# Output of a DFT surrogate for real and hypothetical materials (not simulated directly)

ML-r2SCAN run on HfIn/a-HfO2 stack, with 2 interfacial O atoms per nm² (remark: a learned potential made the glass; this method failed a lab check) finished: WF_eff = 3.75 eV